ML estimates for known or invented materials (not simulated directly)

ML-r²SCAN+rVV10 run on double-layer TaNi2Te2 (remark: this method failed a lab check) finished: energy per unit area required to separate the layers = 0.371 J/m^2
ML-HSE06 with spin–orbit coupling run on SiGe (Ge content 40.625%)/Ge heterojunction on a (001) AlAs0.375P0.625 substrate (remark: this method failed a lab check) finished: VBM of the first layer relative to the second layer = -0.63 eV
ML-DFT-r2SCAN run on PrPO4 (I41/amd) finished: shear modulus = 51 GPa
ML-DFT-r2SCAN run on Ga3Ti (I4/mmm, No. 139), (114) facet finished: vacuum work function = 4.25 eV
ML-DFT-r2SCAN run on CGa16N14O (P-4m2, No. 115), (101) facet finished: γ_surf = 2.05 J/m^2
ML-DFT-r2SCAN run on Ba2NbO3RuSc (P4/nmm, No. 129) finished: bulk modulus B0 = 106 GPa
ML-DFT-r2SCAN run on Si2SnTe6 (P31m) finished: bulk modulus B0 = 19.0 GPa
ML-DFT-r2SCAN run on Ru3Si electrode on amorphous HfO2 (remark: a learned potential made the glass) finished: unrelaxed Wad = 1.83 J/m^2
ML-DFT-r2SCAN run on Fe4ScSi2 (Pnnm, No. 58), (091) facet finished: vacuum work function = 4.18 eV
ML-r²SCAN+rVV10 run on melt-quenched amorphous As46Te43Ge11 (remark: a learned potential made the glass) finished: formation energy = 0.10 eV/atom
ML-DFT-HSE06 run on Hf14Cu9WS34 (Pmn21) finished: predicted band gap = 0.64 eV
ML-DFT-r2SCAN run on crystalline IrZrC2 electrode on amorphous ZrO2 (remark: a learned potential made the glass; this method failed a lab check) finished: effective work function = 4.20 eV
ML-DFT-r2SCAN run on Ga2LaN3 (Cmc21, No. 36), (010) facet finished: γ_surf = 1.22 J/m^2
ML-r²SCAN+rVV10 run on In2K2La5Se6 (P-3m1, No. 164) finished: bulk modulus B0 = 44.4 GPa
ML-DFT-r2SCAN run on LaAl6Zn2Cu3 (R3m) finished: predicted band gap = 0.00 eV
ML-DFT-r2SCAN run on Fe2GaN3 (Cm, No. 8), (010) facet finished: VBM depth below vacuum = 4.74 eV
ML-r²SCAN, quasi-harmonic to first order run on BiLuO3 (Pna21, No. 33) finished: mean linear thermal expansion coefficient at room temperature from r2SCAN = 7.1 ×10⁻⁶ K⁻¹
ML-r²SCAN+rVV10 with HSE06 band edges run on orthorhombic LaYO3(001) on a zinc-blende ZnTe(110) substrate finished: VBM of the film relative to the substrate = -1.97 eV
ML-r²SCAN+rVV10 run on melt-quenched amorphous HfO2-Al2O3-Nb2O5 (molar ratio 84.4:12.1:3.5) (remark: a learned potential made the glass) finished: formation energy = -3.58 eV/atom
ML-DFT-PBEsol run on Th3Hg2C (Pmmn), (101) surface finished: vacuum work function = 3.25 eV
ML-DFT-r2SCAN run on BrF6PuTl2 (C2/m, No. 12) finished: predicted band gap = 0.74 eV
ML-DFT-HSE06 run on RbLi3PuZnCu3Te6 (P21/c) finished: optical permittivity ε_opt = 7.13
ML-r²SCAN+rVV10 run on melt-quenched amorphous C58B42 (density 2.788 g/cm³) (remark: a learned potential made the glass) finished: formation energy = 0.45 eV/atom
ML-DFT-PBEsol run on AgHfSn (I4/mmm, No. 139) finished: shear modulus = 44.7 GPa